Surrogate-model predictions

formula  symmetry  case  functional  remark  (+6/+4) CTL above the VBM [eV]
cubic Y2O3  No. 206  vacancy-C pair (V_O–C_i)  estimated HSE06  shallow levels aren't counted  1.35